Approximate values: calculated results with some random noise added.

The value we adopt for the approximate r2SCAN meta-GGA ΔE_seg per defect of the Σ7(123) copper bicrystal interface with oxygen incorporated interstitially at site 1 is -1.11 eV.
The approximate r²SCAN (VASP, on a learned potential's structure, cutoff ev: 450, mesh ang: 32, semicore: True) result for the ΔE_seg per defect of the (10-12) ruthenium grain boundary containing an interstitial phosphorus impurity in cavity 2 is about -1.03 eV.
Based on approximate r²SCAN (Ansatz, relaxing), the ΔE_seg per defect for a Σ3(111) grain boundary in W with its roomy atom taken out and its tight atom taken out is estimated at about -3.52 eV.
Approximate r2SCAN meta-GGA | a Σ17(410) grain boundary in Cu with S for its roomy atom and S for its tight atom | ΔE_seg per defect | -1.23 eV
The predicted ΔE_seg per defect for a Σ7(123) grain boundary in Mo with S in hole 1 and S for its tight atom, using approximate r²SCAN (Ansatz, relaxing), is about -2.4 eV.
Next is a (20-23) grain boundary in Ru with S in hole 1 and C in hole 3 and S for its roomy atom and its tight atom taken out, where approximate r2SCAN meta-GGA puts the ΔE_seg per defect at about -1.43 eV.
Evaluating the ΔE_seg per defect for a Ru (10-12) grain boundary with C at interstitial site 2 and substitutional S at the tight site with approximate r2SCAN meta-GGA gives about -1.5 eV.
Note that the approximate HSE06 (VASP, on a learned potential's structure, coarse mesh) ΔE_seg per defect for the Ru (10-15) GB co-doped with S (interstitial position 3) and O (large-volume substitutional position) is -1.25 eV.
Applied to a (11-24) grain boundary in Ru with S in hole 2, approximate r2SCAN meta-GGA gives the ΔE_seg per defect as about -2.1 eV.
The table lists the approximate r2SCAN meta-GGA ΔE_seg per defect for a Σ13(510) Mo grain boundary with C at interstitial site 1 and C substituted at the tight site as about -1.40 eV.
For a Σ = 19 (116) boundary in molybdenum with one sulfur atom in each of interstices 1 and 3, the approximate r2SCAN meta-GGA ΔE_seg per defect is about -2.98 eV.
For the (11-21) ruthenium grain boundary containing an interstitial sulfur impurity in cavity 1, we find the approximate r²SCAN (VASP, on a learned potential's structure, grain ang: 14, mesh ang: 32, relaxed ang: 10) ΔE_seg per defect to be -1.1 eV.
Within the approximate r²SCAN (Ansatz, mesh ang: 32) approximation, the ΔE_seg per defect for the C-doped Co Σ9(221) grain boundary (interstitial positions 1 and 3 both occupied) takes the value about -1.0 eV.
We report the approximate LDA (Quantum ESPRESSO, on a learned potential's structure) ΔE_seg per defect for a Σ9(221) boundary in copper with sulfur replacing the host atom at the tightly packed site as about -0.6 eV.
The approximate r²SCAN (VASP, on a learned potential's structure, cutoff ev: 450, mesh ang: 32, semicore: True) data give the ΔE_seg per defect for the (10-12) ruthenium grain boundary containing an interstitial oxygen impurity in cavity 1 as -2.7 eV.
Using approximate LDA (VASP, mesh ang: 32), we find that the ΔE_seg per defect for a Σ11(113) grain boundary in Co with P for its roomy atom is -0.15 eV.
We report the approximate HSE06 (Ansatz, on a learned potential's structure, coarse mesh) ΔE_seg per defect for a (11-22) grain boundary in Ru with O in hole 3 as -0.35 eV.
